an ML model of the study of a defect (r²SCAN, against HSE06's band edges) gives a chlorine interstitial in beta-triboron silicide (remark: further charges may be stable) a defect's formation energy in mid-gap, under the growth that favours it of 3.71 eV.

ML-r²SCAN with HSE06 band edges gives indium-site magnesium in orthorhombic indium orthovanadate (in the growth environment that most promotes this defect) (remark: further charges may be stable) a formation energy with Fermi level in mid gap of 0.62 eV.

ML-r²SCAN with HSE06 band edges predicts that a vacancy on the gallium sublattice in La3HgGaS7 in C2/c, monoclinic (in the growth environment that most promotes this defect) (remark: further charges may be stable) has a formation energy with Fermi level in mid gap of 1.56 eV.

ML-r²SCAN with HSE06 band edges predicts that a hafnium interstitial in K2HfO3 in Pnma, orthorhombic (in the growth environment that most promotes this defect) (remark: further charges may be stable) has a formation energy with Fermi level in mid gap of 1.48 eV.